ML-r2SCAN+U gives ZnK2O4 (R3m, no. 160) a predicted hydrostatic deformation potential of the lowest direct gap (dE/d ln V) of -1.86 eV.

ML-r2SCAN+rVV10 gives C17H12Br2Y2O2Pb (P-1) a predicted hydrostatic deformation potential of the lowest direct gap (dE/d ln V) of 1.31 eV.

ML-r2SCAN meta-GGA gives Sm2TeO5 (P4/n) (remark: 4f levels left out) a predicted hydrostatic deformation potential of the lowest direct gap (dE/d ln V) of 1.60 eV.

ML-r2SCAN meta-GGA gives RbAu(N3)4 (C2/c) a predicted hydrostatic deformation potential of the lowest direct gap (dE/d ln V) of 0.49 eV.